Pd(001) deposited on Ta-terminated TaB2(0001) by ML-r2SCAN+rVV10 -> spacing 2.08 Å
AgMg(110) deposited on V-terminated V3Si(001) by ML-r2SCAN+rVV10 -> spacing 2.05 Å
Ni(001) deposited on β-gallia-type Ga2O3(100) by ML-r2SCAN+rVV10 -> spacing 2.00 Å
Mo(110) deposited on Li2CO3(001) by ML-r2SCAN+rVV10 -> spacing 2.44 Å
CuZn(110) deposited on LaScO3(010) by ML-r2SCAN+rVV10 -> spacing 1.96 Å
Tl(0001) deposited on Pd2Si(10−11) by ML-r2SCAN+rVV10 -> spacing 1.88 Å
In(101) on ScPO4(100) (zircon structure) by ML-r2SCAN+rVV10 -> spacing 2.48 Å
CuAu(101) deposited on Ni2B(101) by ML-r2SCAN+rVV10 -> spacing 1.79 Å